Estimates, from a fitted model

# ML-estimated formation enthalpy [eV/atom]; ML-estimated melting point [kelvins]; ML-estimated thermal expansion coefficient [10⁻⁶ K⁻¹]; ML-estimated Hill shear modulus [GPa]; ML-estimated atomic volume [Å³ per atom]
OsAl₃: -0.48, 1753, 9.1, 86, 15.64
Ba₃As₂: -1.2, 1597, 17.0, 16.2, 36.7
YGa₃: -0.59, 1264, 17.7, 36.7, 19.26
Fe₆Cu₃Mn₂Bi₈S₂₆: -0.50, 1057, 12.1, 22.7, 21.5
Pd₁₀Sn₃: -0.53, 1567, 14.3, 61, 15.57
SrSn₂S₄ (Fdd2): -1.0, 1082, 14.8, 19.3, 24.8
BaCa5PtO8: -2.8, 2031, 12.4, 57, 14.21
AgH₂BrO: -0.75, 515, 27.3, 8.4, 14.85
GaTl: 0.00, 441, 28.6, 7.7, 24.0
BeBi2O4: -1.7, 1198, 12.2, 31.5, 14.35
TlI₃: -0.34, 487, 41.5, 5.8, 41.3
ErFeCl₅: -1.9, 852, 18.6, 12.0, 25.2
TmHO₂: -2.9, 1635, 11.0, 54, 10.62
Ho2Ni2Ge: -0.68, 1475, 12.8, 39.5, 18.16
Cd₀.₉Ag₃.₁: -0.03, 1048, 21.1, 23.9, 17.59
LiSrN (Pnma): -0.60, 1241, 15.0, 30.3, 17.19